Surrogate-model predictions

| crystal | theory | remark | result |
|---|---|---|---|
| hexagonal Ti(0001)/hexagonal Pr(0001) interface | estimated r2SCAN+rVV10 | - | work of interfacial separation 2.76 J/m2 |
| orthorhombic CoB(001)/cubic SrS(100) interface | estimated r2SCAN+rVV10 | this method failed a lab check: work of separation | work of interfacial separation 1.11 J/m2 |
| N-terminated Ta2N(0001)–V(110) interface | estimated r2SCAN+rVV10 | this method has passed no lab check, and failed one on pairs that react | work of separation (WoS) 5.54 J/m2 |
| α-Ga(001)/B2 NdZn(110) interface | estimated r2SCAN+rVV10 | - | work of interfacial separation 2.1 J/m2 |
| orthorhombic Fe3C(110)/cubic ZrRu(111) interface | estimated r2SCAN+rVV10 | - | work of interfacial separation 4.54 J/m2 |
| tetragonal Co2B(110)/tetragonal Ba2ZrO4(001) interface | estimated r2SCAN+rVV10 | this method failed a lab check: work of separation | work of interfacial separation 0.97 J/m2 |
| tetragonal AgGaSe2(110)/orthorhombic Bi2SiO5(110) interface | estimated r2SCAN+rVV10 | - | work of interfacial separation 0.86 J/m2 |
| Zr(0001) on N-ended Ta2N(11−21) (ε-Fe2N structure) | estimated r2SCAN+rVV10 | this method has passed no lab check, and failed one on pairs that react | work of separation (WoS) 4.31 J/m2 |
| orthorhombic SnWO4(010)/rhombohedral Ba3As2O8(0001) interface | estimated r2SCAN+rVV10 | - | work of interfacial separation 0.53 J/m2 |
| monoclinic TaSe3(10-2)/CrB-type TaB(111) interface | estimated r2SCAN+rVV10 | - | work of interfacial separation 1.63 J/m2 |
| monoclinic Ir4Si5(001)/cubic CeO2(110) interface | estimated r2SCAN+rVV10 | this method failed a lab check: work of separation | work of interfacial separation 2.2 J/m2 |
| cubic NiAl(110)/trigonal Ni2In3(10-10) interface | estimated r2SCAN+rVV10 | - | work of interfacial separation 2.39 J/m2 |